Compound	Space group	Functional	Remark	Result
a-La<sub>0.67</sub>Al<sub>0.19</sub>Nb<sub>0.14</sub>O<sub>x</sub>	-	ML-r2SCAN+rVV10	a learned potential made the glass	density ρ 5.65 g/cm^3
CoTiW2S6	P-6m2	ML-r2SCAN+rVV10	-	compression modulus 96 GPa